* interface between Pt3Sn(111) and rock salt-structured SrO(001): ML-r2SCAN+rVV10 with HSE06 band edges electron barrier height 2.58 eV
* interface between Pd(001) and Si3N4(10−10) (α-silicon nitride type): ML-r2SCAN+rVV10 with HSE06 band edges electron barrier height 4.38 eV
* interface between Al3Sc(111) and TiO2-terminated cubic perovskite-structured SrTiO3(001): ML-r2SCAN+rVV10 with HSE06 band edges electron barrier height 0.06 eV
* interface between CuPd(110) and orthorhombic perovskite-structured LaInO3(010): ML-r2SCAN+rVV10 with HSE06 band edges electron barrier height 2.35 eV
* interface between CoAl(110) and orthorhombic perovskite-structured LaScO3(100): ML-r2SCAN+rVV10 with HSE06 band edges electron barrier height 2.26 eV
* interface between CuPd(110) and rock salt-structured KBr(001): ML-r2SCAN+rVV10 with HSE06 band edges electron barrier height 2.36 eV
* interface between Ni(001) and fluorite-structured CeO2(110): ML-r2SCAN+rVV10 with HSE06 band edges electron barrier height 0.87 eV
* interface between Zn(0001) and X2 oxyorthosilicate-structured Y2SiO5(001): ML-r2SCAN+rVV10 with HSE06 band edges electron barrier height 3.01 eV
* interface between CuAu(101) and Zr-terminated orthorhombic perovskite-structured CaZrO3(010): ML-r2SCAN+rVV10 with HSE06 band edges electron barrier height 2.53 eV
* interface between Zn(0001) and X2 oxyorthosilicate-structured Y2SiO5(−111): ML-r2SCAN+rVV10 with HSE06 band edges electron barrier height 2.80 eV
* interface between Ni(111) and orthorhombic perovskite-structured LaGaO3(100): ML-r2SCAN+rVV10 with HSE06 band edges electron barrier height 2.10 eV
* interface between Ir(001) and Si-terminated X1 oxyorthosilicate-structured La2SiO5(010): ML-r2SCAN+rVV10 with HSE06 band edges electron barrier height 2.91 eV